Every entry in this file is a machine-learned estimate of what the listed functional would return, not a calculated or measured result. Some random noise has been added.

Surrogate r2SCAN predicts the work of separation for the Rh(111)/Hf-ended SrHfO3(101) (orthorhombic perovskite structure) junction incorporating 8.3 F atoms per square nanometre (remark: not checked against measurements) to be about 1.6 J/m².
Surrogate HSE06 puts the defect-pair binding energy for a defect pair in Y2O3 with C occupying one O site next to substitutional As on the O site (remark: all defects neutral) at about 2.90 eV.
As for bulk 2H-WSe2 containing interstitial F and a single Sc atom replacing W as nearest neighbours, the pairing energy (isolated neutral defects minus neutral pair, positive if bound) with surrogate HSE06 comes out at 1.10 eV.
The value we adopt for the surrogate r2SCAN film-substrate work of separation (including relaxation, with the impurity remaining on the surface where it is more stable) of a layer of Sn(100) on a substrate of Hf-ended HfB2(0001) (aluminium diboride structure) with N at a coverage of 0.80 ML sandwiched between them (remark: not checked against measurements) is 0.7 J/m².
[surrogate r2SCAN] The segregation energy per atom (most stable interface position minus a position inside the semiconductor) for B on a host lattice site located at the Si(111)/TiAl3 boundary (remark: an idealized interface) is -0.6 eV.
Going by surrogate r2SCAN+rVV10, the interfacial work of separation (both surfaces relaxed, impurity retained by the one that binds it more strongly) for Au(001) in contact with LiTaO3(10-10) (lithium niobate structure) across an interface containing Cl at a coverage of 1.06 ML (remark: this method failed a lab check: a work of adhesion's change between two substrates) should be 1.0 J/m².
Within surrogate HSE06, the neutral complex binding energy for one N atom in an interstitial position adjacent to the Y_Zn substitutional defect in ZnS (F-43m) comes to about 3.6 eV.
For a system consisting of tungsten carbide-type TaN(10-10) coated with TiN(001), with 9.5 atoms of O per square nanometre at the boundary (remark: this method has passed no lab check, and failed one on pairs that react), the surrogate r2SCAN+rVV10 impurity-modified work of separation is 0.3 J/m².
The surrogate HSE06 functional places the neutral binding energy (referenced to the two isolated neutral defects, positive if pairing is favoured) for Br at a site normally held by Si with Zr substituting for Si as its nearest neighbour in SiGe, ordered as zinc blende (the real alloy is random) at about 1.0 eV.
Using surrogate r2SCAN+rVV10, we find that the relaxed separation energy per unit area for Au(111) on monoclinic tungsten trioxide-type WO3(001) with an amount of H equivalent to 0.20 ML where the two meet (remark: this method failed a lab check: a work of adhesion's change between two substrates) is about 0.5 J/m2.
Density functional theory with surrogate HSE06 puts the neutral-state binding energy for the first-neighbour pair formed by the C interstitial and interstitial Li in In0.5Ga0.5As, with In and Ga in alternate (001) planes (the real alloy is mostly random) at 0.76 eV.
Q: What is the surrogate HSE06 trap binding energy (last interstitial only, all species neutral, positive if trapped) for an interstitial Al atom added to a single Sb3V defect in Si? A: 3.9 eV.
